Surrogate-model predictions

When a Cu3Au(100)/InN(11-20) stack is calculated with estimated r2SCAN+rVV10 (remark: this method failed a lab check: work of separation), the interface separation energy is 2.24 J/m^2.
We ran estimated r2SCAN+rVV10 on I4/mmm In(001) on R-3m Sr2NBr(0001) (remark: this method failed a lab check: work of separation) and found that its interface separation energy is 0.26 J/m^2.
We ran estimated r2SCAN+rVV10 on a tetragonal BaTiO3(100)/GaP(100) stack and found that its interface separation energy is 1.34 J/m^2.
When a Ti(10-10)/hexagonal NbN(10-10) stack is calculated with estimated r2SCAN+rVV10, the interface separation energy is 4.63 J/m^2.
We ran estimated r2SCAN+rVV10 on the Cu3Au(111)/Si-terminated La2SiO5(010) (X1 oxyorthosilicate structure) interface (remark: this method failed a lab check: a work of adhesion's change between two substrates) and found that its work of interfacial separation per unit area is 0.84 J/m^2.
When a ZnGeP2(110)/trigonal La2O3(0001) stack is calculated with estimated r2SCAN+rVV10, the interface separation energy is 0.83 J/m^2.
We ran estimated r2SCAN+rVV10 on Fm-3m CaS(100) on R-3m LiCoO2(10-14) and found that its interface separation energy is 0.64 J/m^2.
When the RuAl(110)/LaGaO3(120) (orthorhombic perovskite structure) interface is calculated with estimated r2SCAN+rVV10 (remark: this method failed a lab check: a work of adhesion's change between two substrates), the work of interfacial separation per unit area is 1.66 J/m^2.
We ran estimated r2SCAN+rVV10 on a tetragonal MoO2(100)/B13C2(0001) stack and found that its interface separation energy is 3.99 J/m^2.
We ran estimated r2SCAN+rVV10 on a TbMg(110)/Ti5Si3(10-11) stack and found that its interface separation energy is 2.34 J/m^2.
When an Ag(111)/K2PdCl6(111) stack is calculated with estimated r2SCAN+rVV10 (remark: this method failed a lab check: work of separation), the interface separation energy is 0.99 J/m^2.
When a LiAlGe(110)/Rh2S3(010) stack is calculated with estimated r2SCAN+rVV10, the interface separation energy is 1.9 J/m^2.
We ran estimated r2SCAN+rVV10 on a hexagonal La(0001)/Cu2CdSiS4(010) stack (remark: this method failed a lab check: work of separation) and found that its interface separation energy is 1.44 J/m^2.
When the Fe(110)/VSi2(11−21) (C40 structure) interface is calculated with estimated r2SCAN+rVV10 (remark: this method has passed no lab check, and failed one on pairs that react), the work of interfacial separation per unit area is 4.28 J/m^2.
We ran estimated r2SCAN+rVV10 on P4/nmm InBi(001) on F-43m GaAs(100) (remark: this method failed a lab check: work of separation) and found that its interface separation energy is 0.51 J/m^2.
When a PdCoO2(0001)/RuGa2(001) stack is calculated with estimated r2SCAN+rVV10 (remark: this method failed a lab check: work of separation), the interface separation energy is 5.11 J/m^2.
When a ScAl3(111)/NbAs(001) stack is calculated with estimated r2SCAN+rVV10, the interface separation energy is 3.65 J/m^2.
When a Ba2ZnAs2(110)/NdNbO4(22-1) stack is calculated with estimated r2SCAN+rVV10, the interface separation energy is 0.73 J/m^2.
We ran estimated r2SCAN+rVV10 on a MoSi2(001)/NdSe(100) stack and found that its interface separation energy is 1.93 J/m^2.
We ran estimated r2SCAN+rVV10 on an AlB2-type YSi2(11-20)/YCuS2(001) stack (remark: this method failed a lab check: work of separation) and found that its interface separation energy is 0.93 J/m^2.
When a NiMnSb(111)/Ru(0001) stack is calculated with estimated r2SCAN+rVV10, the interface separation energy is 4.01 J/m^2.
We ran estimated r2SCAN+rVV10 on a Fe3O4(100)/TiS2(0001) stack (remark: this method failed a lab check: work of separation) and found that its interface separation energy is 1.13 J/m^2.
When a Mg(10-11)/Ca2Si(001) stack is calculated with estimated r2SCAN+rVV10 (remark: this method failed a lab check: work of separation), the interface separation energy is 1.08 J/m^2.
When a CuCl(100)/NaMgF3(010) stack is calculated with estimated r2SCAN+rVV10, the interface separation energy is 0.48 J/m^2.